Estimates, from a fitted model

# ML-estimated hardness [gigapascals]; ML-estimated highest phonon frequency [cm^-1]; ML-estimated Debye temperature [K]; ML-estimated melting point [K]
Ta2SiMn3: 15, 441, 410, 2072
Zr6Re3Si4Ge7: 10, 381, 390, 1909
Ti0.5Ta0.5P2: 10, 463, 550, 1740
Rb4Ta2O7: 2.9, 835, 210, 1280
LuOsC: 11, 738, 310, 2455
YIrGe2: 4.6, 261, 260, 1778
Ti0.57W0.43C: 33, 723, 710, 3115
HoO12: 2.0, 1508, 250, 459
YbCo5: 2.7, 288, 320, 1526
Ti4.8888Fe0.1512Si2.44Al0.52: 13, 447, 550, 2091
TbFeCoPt: 4.7, 251, 240, 1474
Co0.918Ni0.102Ta3S6: 6.7, 421, 310, 1650
CaCd2As0.2Sb1.8: 1.8, 173, 210, 1141
Fe1.78Ru0.22Ge: 5.3, 312, 370, 1294
Cu3Si4Mo6Os2: 10, 416, 380, 1834
SmGe2Pd2: 3.7, 248, 280, 1670
Mn2.15Ir4.95Sn0.05B2: 6.7, 495, 300, 1765
PrInMn4: 5.1, 258, 290, 1380
Pt0.15Rh0.85: 1.0, 237, 420, 2084
Cr5Tb3O12: 15, 727, 560, 2531
Li9Si4: 3.3, 483, 550, 1083
TbSn1.53Ge0.47: 2.4, 189, 250, 1369
KCeIr5: 5.0, 244, 200, 1830
Ir0.93Pt0.03Ag0.01Se1.188Te0.792S0.04Bi0.01: 2.6, 271, 200, 1427
Cd6SSe5: 1.0, 271, 190, 1490
NaSmCd6Cu3S11: 2.0, 354, 240, 1292
B3Mo5Zr3: 14, 550, 460, 2182
GaSb2: 3.2, 212, 240, 763
Tm2CdFeGe3C: 4.7, 454, 300, 1419
Ta0.13Ti2.87AlC2: 8, 662, 720, 2453
V0.24Zr0.76C: 29, 651, 710, 3257
Fe2AlCl2: 2.8, 507, 250, 979